Output of a DFT surrogate for materials that may not exist (not first-principles results)

Crystal; Symmetry; Functional; Surface energy [J/m2]
Bi2V4O13 (010); Cmc21, No. 36; ML-r²SCAN+rVV10; 0.47
AcTiO3Cl (20-1); C2/m, No. 12; ML-DFT (r2SCAN); 0.54